Compound & Functional & Remark & Result \\
\hline
ML α-In$_{2}$Se$_{3}$ (octahedral In down)/1T-TaS$_{2}$ & ML-r2SCAN+rVV10 & - & unrelaxed work of adhesion 0.3 J/m2 \\
Ga$_{14}$Ge$_{86}$ glass & ML-r2SCAN+rVV10 & a learned potential made the glass & formation energy E$_{f}$ 0.2 eV per atom \\